Surrogate-model predictions

formula & space group & case & method & result \\
\hline
ZnGaInO4 & P2/m & B_Ga-H_i, alloy in an ordered configuration & surrogate HSE06 & binding energy (positive if they attract) (B_Ga(0) + H_i(+1) → B_Ga–H_i(+1)) 0.58 eV \\
cubic In2O3 & - & B_In-H_i & ML-estimated HSE06 & binding energy (positive if they attract) (B_In(0) + H_i(+1) → B_In–H_i(+1)) 0.89 eV \\
cuprite Cu2O & - & C_Cu-Na_Cu & ML-estimated HSE06 & binding energy (positive if they attract) (between neutral defects) 0.58 eV \\
baddeleyite-type HfO2 & - & N_i-N_i & ML-HSE06 & binding energy (positive if they attract) (between neutral defects) 1.87 eV \\
monoclinic ZrO2 & P21/c & Sr on Zr's site next to a vacancy of Zr & ML-HSE06 & binding energy (positive if they attract) (Sr_Zr(-2) + v_Zr(0) → Sr_Zr–v_Zr(-2)) 1.11 eV \\
CuAu-I ordered In0.5Ga0.5As & P-4m2 & Cd_In-Ti_Ga, alloy in an ordered configuration & surrogate HSE06 & binding energy (positive if they attract) (between neutral defects) 0.92 eV \\
AlN & - & O_N-Sb_Al & ML-predicted HSE06 & binding energy (positive if they attract) (O_N(-1) + Sb_Al(0) → O_N–Sb_Al(-1)) 2.58 eV \\
zinc-blende GaSb & F-43m & Ga on Sb's site next to Sn on Ga's site & ML-predicted HSE06 & binding energy (positive if they attract) (Ga_Sb(-1) + Sn_Ga(+1) → Ga_Sb–Sn_Ga(0)) 0.66 eV \\
wurtzite GaN & P63mc & interstitial Li next to interstitial Li & ML-HSE06 & binding energy (positive if they attract) (between neutral defects) -0.29 eV \\
GaAs & - & Cu_Ga-Zr_Ga & surrogate HSE06 & binding energy (positive if they attract) (Cu_Ga(-2) + Zr_Ga(+1) → Cu_Ga–Zr_Ga(-1)) 0.64 eV \\
rhombohedral LaAlO3 & R-3c & Li on Al's site next to interstitial Be & ML-HSE06 & binding energy (positive if they attract) (Li_Al(+1) + Be_i(+2) → Li_Al–Be_i(+3)) 0.37 eV \\
Si & - & Co_i-Co_i & surrogate HSE06 & binding energy (positive if they attract) (between neutral defects) 0.52 eV \\
alpha-Al2O3 & R-3c & Li_Al-O_Al & ML-predicted HSE06 & binding energy (positive if they attract) (between neutral defects) 4.08 eV \\
2H-WS2 & - & La_W-H_i & surrogate HSE06 & binding energy (positive if they attract) (Fermi level at mid-gap) 1.41 eV \\
beta-Ga2O3 & - & Te_O-Vac_O & ML-estimated HSE06 & binding energy (positive if they attract) (Te_O(0) + v_O(+2) → Te_O–v_O(+2)) 1.03 eV \\
MgO & - & C_Mg-Sc_Mg & ML-HSE06 & binding energy (positive if they attract) (between neutral defects) 1.83 eV \\
HfZrO4 & Pc & Ge on Zr's site next to Si on Hf's site, an ordered alloy & ML-estimated HSE06 & binding energy (positive if they attract) (Fermi level at the conduction band's bottom) -0.67 eV \\
zinc-blende ZnSe & F-43m & Ta on Zn's site next to interstitial C & estimated HSE06 & binding energy (positive if they attract) (Ta_Zn(+1) + C_i(+1) → Ta_Zn–C_i(+2)) -0.11 eV \\
2H-MoS2 & P63/mmc & C on S's site next to La on Mo's site & ML-predicted HSE06 & binding energy (positive if they attract) (C_S(0) + La_Mo(-1) → C_S–La_Mo(-1)) 0.67 eV \\
zincblende Si0.5Ge0.5 & F-43m & B_Si-Fe_i, alloy in an ordered configuration & ML-predicted HSE06 & binding energy (positive if they attract) (B_Si(-1) + Fe_i(+1) + h⁺ → B_Si–Fe_i(+1)) 0.54 eV \\
rutile SnO2 & - & Sc_Sn-H_i & estimated HSE06 & binding energy (positive if they attract) (Sc_Sn(0) + H_i(+1) → Sc_Sn–H_i(+1)) 0.48 eV \\
Ge & - & Bi_Ge-Li_i & ML-estimated HSE06 & binding energy (positive if they attract) (Bi_Ge(+1) + Li_i(+1) → Bi_Ge–Li_i(+2)) -0.28 eV \\
4H-SiC & P63mc & Sc on C's site next to interstitial Cl & ML-predicted HSE06 & binding energy (positive if they attract) (between neutral defects) 2.95 eV \\
ZnO & - & La_Zn-Li_i & estimated HSE06 & binding energy (positive if they attract) (between neutral defects) -0.37 eV \\
quartz (SiO2) & P3_221 & Hf_Si-Y_Si & ML-HSE06 & binding energy (positive if they attract) (Hf_Si(0) + Y_Si(+1) → Hf_Si–Y_Si(+1)) 0.75 eV \\
h-BN & P63/mmc & S on N's site next to Zn on B's site & ML-HSE06 & binding energy (positive if they attract) (S_N(+1) + Zn_B(0) → S_N–Zn_B(+1)) 1.02 eV \\
ZrSiO4 & I4_1/amd & Cl_O-Fe_i & estimated HSE06 & binding energy (positive if they attract) (Cl_O(-1) + Fe_i(0) → Cl_O–Fe_i(-1)) 0.62 eV \\
cubic BAs & - & As_B-Ge_B & ML-predicted HSE06 & binding energy (positive if they attract) (As_B(+1) + Ge_B(+1) → As_B–Ge_B(+2)) -0.46 eV \\
β-Si3N4 & - & Sb_Si-Sc_Si & estimated HSE06 & binding energy (positive if they attract) (Sb_Si(-1) + Sc_Si(-1) → Sb_Si–Sc_Si(-2)) -0.25 eV \\
A-type La2O3 & - & N_O-Se_O & ML-estimated HSE06 & binding energy (positive if they attract) (N_O(+3) + Se_O(+2) → N_O–Se_O(+5)) 1.12 eV \\
C & Fd-3m & P_C-Be_i & surrogate HSE06 & binding energy (positive if they attract) (Fermi level at mid-gap) -0.63 eV \\
CdTe & - & Se_Te-Vac_Cd & ML-HSE06 & binding energy (positive if they attract) (Se_Te(0) + v_Cd(0) → Se_Te–v_Cd(0)) 0.23 eV \\